Learned estimates of DFT results for real and hypothetical materials:

- PbMg2GeN4 (space group Pmn2_1), (010) facet: an ML model of the study of adsorption in HSE06+D4 (starting from r²SCAN's structures) adsorption energy of S by HSE06+D4 -0.46 eV